Surrogate-model predictions

{"compound": "SnO2", "space_group": "P42/mnm", "system": "interstitial W diffusion, rutile, charge +2", "method": "surrogate r2SCAN", "migration barrier [eV]": 1.38}
{"compound": "Al2O3", "space_group": "C2/m", "system": "Te migration by the interstitial mechanism, θ-phase, charge +2", "method": "surrogate HSE06", "migration barrier [eV]": 0.83}
{"compound": "rock-salt TiC", "system": "Ba on C moving with a neighbouring V_C", "method": "estimated r2SCAN", "kinetic barrier to long-range diffusion [eV]": 4.59}
{"compound": "BAs", "space_group": "F-43m", "system": "0 state of Ge_B–V_B pair, zinc-blende", "method": "ML-estimated r2SCAN", "activation energy for migration [eV]": 3.88}
{"compound": "Si", "system": "Cr in interstitial configuration, q = +1, diamond-cubic", "method": "ML-estimated r2SCAN", "migration energy [eV]": 0.73}
{"compound": "SiC", "system": "interstitial Ni atom in charge state +2, 3C", "method": "ML-predicted r2SCAN", "hopping barrier for long-range diffusion [eV]": 2.8}
{"compound": "LiTaO3", "system": "Se on interstitial sites in the -2 charge state, rhombohedral", "method": "ML-predicted r2SCAN", "rate-limiting migration barrier [eV]": 1.19}
{"compound": "Ge", "space_group": "Fd-3m", "system": "interstitial Sb diffusion, diamond-cubic, charge 0", "method": "ML-predicted r2SCAN", "migration barrier [eV]": 0.6}
{"compound": "WC-type TaN", "system": "Mg_N with a neighbouring V_N", "method": "ML-estimated r2SCAN", "migration barrier [eV]": 4.66}
{"compound": "bulk 2H-WSe2", "system": "Fe in interstitial configuration in charge state +1", "method": "ML-r2SCAN", "energy barrier for diffusion (excluding formation) [eV]": 0.97}
{"compound": "ZrO2", "space_group": "P42/nmc", "system": "interstitially diffusing La with charge +3, tetragonal", "method": "estimated HSE06", "activation energy for migration [eV]": 2.5}
{"compound": "zircon, ZrSiO4", "system": "-1 state of the As interstitial", "method": "ML-estimated HSE06", "kinetic barrier to long-range diffusion [eV]": 0.65}